ML estimates for real and hypothetical materials

Within ML-DFT (r2SCAN), hexagonal Au3Pd2Sc3 (space group P-62m) is found to have a phonon-limited resistivity at 300 K of 28 μΩ cm.
Within ML-DFT (r2SCAN), cubic Mo11Bi7GaV (space group Fd-3m) is found to have a phonon-limited resistivity at 300 K of 84 μΩ cm.
hexagonal Pd7IrAl16 (space group P6_3mc) was studied in ML-DFT-PBEsol, where its phonon-limited resistivity at 300 K equals 16 μΩ cm.
Within ML-DFT (r2SCAN), hexagonal CdY2Si4C18 (space group P6_3/mmc) is found to have a phonon-limited resistivity at 300 K of 13 μΩ cm.
Ba3O2I (space group P-3m1) was studied in ML-DFT (r2SCAN), where its phonon-limited resistivity at 300 K equals 84 μΩ cm.
Within ML-DFT-PBEsol, trigonal TiAsS2 (space group P-3m1) is found to have a phonon-limited resistivity at 300 K of 50 μΩ cm.
Be6V7InSiC8 (space group P-1) was studied in ML-DFT (r2SCAN), where its phonon-limited resistivity at 300 K equals 52 μΩ cm.
Li4Sc2Nb5W10C15 (space group P-1) was studied in ML-DFT (r2SCAN), where its phonon-limited resistivity at 300 K equals 71 μΩ cm.
Within ML-DFT (r2SCAN), cubic Al2SrNi3 (space group Pm-3n) is found to have a phonon-limited resistivity at 300 K of 16 μΩ cm.
Within ML-DFT (r2SCAN), TaNbRe2Zr2N2 (space group Pmm2) is found to have a phonon-limited resistivity at 300 K of 24 μΩ cm.
trigonal Pd3Pt2 (space group P-3m1) was studied in ML-PBEsol with spin–orbit coupling, where its phonon-limited resistivity at 300 K equals 14 μΩ cm.
Within ML-DFT-PBEsol, triclinic Ir3CrV (space group P-1) is found to have a phonon-limited resistivity at 300 K of 63 μΩ cm.
Within ML-PBEsol with spin–orbit coupling, La19Bi17Sb3 (space group P1) is found to have a phonon-limited resistivity at 300 K of 129 μΩ cm.
orthorhombic Sc2Co2SnGeIr2 (space group Cmmm) was studied in ML-DFT-PBEsol, where its phonon-limited resistivity at 300 K equals 22 μΩ cm.
orthorhombic Al2NiEr (space group Cmcm) was studied in ML-DFT (r2SCAN), where its phonon-limited resistivity at 300 K equals 19 μΩ cm.
tetragonal Co8Ge (space group I4/mmm) was studied in ML-DFT (r2SCAN), where its phonon-limited resistivity at 300 K equals 9 μΩ cm.